Predictions of a model fitted to DFT for real and hypothetical materials:

an ML model of a dielectric-dependent hybrid+SOC run on LaGaxSc1−xO3 (x = 0.75)/KTaO3 heterostructure, coherently strained to (001)-oriented CaZr0.5Ti0.5O3 (remark: this method failed a lab check) finished: hole barrier from the first layer into the second = 0.12 eV